Estimated by a model fitted to DFT

At the ML-HSE06 hybrid DFT level, Cu$_{\mathrm{i}}$–Be$_{\mathrm{i}}$ in rutile TiO$_2$ in P4$_2$/mnm, No. 136 shows an E$_{bind}$ (Be$_{\mathrm{i}}^{2+}$ + Cu$_{\mathrm{i}}^{2+}$ -> (Be$_{\mathrm{i}}$-Cu$_{\mathrm{i}}$)$^{4+}$, > 0 is attractive) of -0.01 eV.